Task: estimate the ML-DD-RSH-CAM result for Ni on Mg's site in MgSnO3 (R3c) (remark: further charges may be stable).
Answer: acceptor ionization energy (0/-1) 5.67 eV

Q: What does ML-r2SCAN+rVV10 give for cubic Na2S(111) covered by fcc Pt(111) (remark: this method failed a lab check)?
A: The work of separation (WoS) is 0.87 J/m².

Q: What does ML-DFT (r2SCAN) give for Rh and Ba on each other's sites in RhBa2 (Cmce, No. 64) (charge: 0)?
A: The total energy change on exchanging the positions of two nearby atoms is 3.65 eV.

Task: estimate the ML-hybrid DFT (HSE06) result for the (010) surface of Ag3HfBr7 (Cm) (from the bulk band edges).
Answer: IP 7.05 eV

Task: estimate the ML-r2SCAN+rVV10 with HSE06 band edges result for Au(110)/single-layer SnO (remark: this method failed a lab check).
Answer: Schottky barrier Φ_n 1.60 eV

Task: estimate the ML-DFT (r2SCAN) result for CeRhAuSi (Cmcm).
Answer: elastic shear modulus 42.9 GPa

Task: estimate the ML-DFT (r2SCAN) result for Sc6Co5Ge (Immm, No. 71).
Answer: estimated bandgap 0.00 eV

Q: What does ML-DFT (r2SCAN) give for Zr3Mg on amorphous HfSiO4 (remark: a learned potential made the glass)?
A: The work of separation with slabs frozen at the interface geometry is 1.89 J/m².